Surrogate-model predictions for known or invented materials (not first-principles results)

Calculations on the (0001) face of rhombohedral Mn6NbSi3Pt [R-3m] with ML-PBEsol yield a γ_surf of 2.41 J/m².
With an ML model of a dielectric-dependent hybrid + spin-orbit coupling, we obtain for the β-Al1.25In0.25Ga0.5O3–β-(AlxGa1−x)2O3 (x = 0.75) heterointerface, coherently strained to (010)-oriented β-Ga2O3 (remark: this method failed a lab check) a valence band lineup (β-Al1.25In0.25Ga0.5O3 measured from β-Al1.5Ga0.5O3) of -0.02 eV.
With ML-HSE06, we obtain for hexagonal SrMg2Ga6O12 [P-6] a formation energy from the elements of -2.21 eV atom⁻¹.
With ML-r2SCAN, we obtain for monoclinic CaB2S4 [P2_1/c] a static dielectric constant of 11.1.
Calculations on a-Zr0.58Y0.42O0.933N0.572 with ML-r2SCAN (remark: a learned potential made the glass) yield an εs of 24.4.
With ML-r2SCAN+D3, we obtain for amorphous Ge26As19Se55 (remark: a learned potential made the glass) a form. energy of -0.10 eV atom⁻¹.
Calculations on the (111) face of monoclinic HfTa5C5 [C2/m] with ML-r2SCAN yield an electron work function of 3.61 eV.
With ML-r2SCAN, we obtain for hexagonal ordered CsKZn0.25Hg0.75O2 [P6_3mc] a high-frequency relative permittivity of 3.42.